Estimates from a network trained on simulations for materials that may not exist (not calculations)

## a-TaAlB (atomic ratio Ta:Al:B = 73:13:14)
ML-r²SCAN results
remark: a learned potential made the glass; the modulus is about 15% above a fully relaxed glass's
Young's modulus: 176 GPa